an ML model of a learned potential predicts that amorphous SiAsS (atomic ratio Si:As:S = 28:14:58) has a density of 1.99 g/cm³.
an ML model of a learned potential gives amorphous Sr–Si–Ti–O (18.6 at.% Sr, 11.1 at.% Si, 9.9 at.% Ti and 60.5 at.% O) a density of 3.88 g/cm³.
an ML model of a learned potential predicts that amorphous Si–Mg–O–N (31.1 at.% Si, 4.2 at.% Mg, 60.7 at.% O and 3.9 at.% N) has a density of 2.32 g/cm³.
an ML model of a learned potential gives amorphous Si66Al34 oxynitride with 29% N a density of 2.67 g/cm³.
an ML model of a learned potential gives amorphous Si–Ti–Sr–O–N (27.9 at.% Si, 7.4 at.% Ti, 1.9 at.% Sr, 43.3 at.% O and 19.5 at.% N) a density of 2.88 g/cm³.
an ML model of a learned potential gives amorphous Si–Ta–La–O (21.6 at.% Si, 7.2 at.% Ta, 3.9 at.% La and 67.2 at.% O) a density of 3.80 g/cm³.
an ML model of a learned potential predicts that amorphous SiSeS (atomic ratio Si:Se:S = 32:9:59) has a density of 1.84 g/cm³.
an ML model of a learned potential gives amorphous GeSiSbS (atomic ratio Ge:Si:Sb:S = 47:4:17:32) a density of 4.21 g/cm³.
an ML model of a learned potential predicts that amorphous Si–Mg–O (27.8 at.% Si, 8.3 at.% Mg and 63.9 at.% O) has a density of 2.32 g/cm³.
an ML model of a learned potential gives amorphous Si63Sc37 oxide a density of 2.69 g/cm³.
an ML model of a learned potential gives amorphous Si–Mg–Sc–O (21.2 at.% Si, 13.5 at.% Mg, 3.8 at.% Sc and 61.5 at.% O) a density of 2.62 g/cm³.
an ML model of a learned potential predicts that amorphous GeSiTeSe (atomic ratio Ge:Si:Te:Se = 27:6:42:25) has a density of 4.70 g/cm³.
an ML model of a learned potential predicts that amorphous Al–Mg–Ta–O (22.5 at.% Al, 12 at.% Mg, 5.6 at.% Ta and 59.8 at.% O) has a density of 4.01 g/cm³.
an ML model of a learned potential predicts that amorphous GaAsSe (atomic ratio Ga:As:Se = 11:39:50) has a density of 4.44 g/cm³.
an ML model of a learned potential predicts that amorphous Si–La–Al–O (20.5 at.% Si, 10.1 at.% La, 5.4 at.% Al and 64.1 at.% O) has a density of 3.56 g/cm³.
an ML model of a learned potential gives amorphous Si–La–Y–O (23.6 at.% Si, 10.2 at.% La, 1.4 at.% Y and 64.7 at.% O) a density of 3.63 g/cm³.